antifluorite dicalcium silicide, calculated at 300 K
functional: ML-DFT-r2SCAN
isotopically pure lattice thermal conductivity: 9 W/(m K)

BaBiO6Pu (P-31c), calculated at 300 K
functional: ML-r2SCAN+U
isotopically pure lattice thermal conductivity: 2.4 W/(m K)

TmNO3 (Pmma), at 300 K
functional: ML-r2SCAN+U
isotopically pure lattice thermal conductivity: 5 W/(m K)

As8Ba2Cs15MgNa3 (P321), calculated at 300 K
functional: ML-r2SCAN+rVV10
isotopically pure lattice thermal conductivity: 0.3 W/(m K)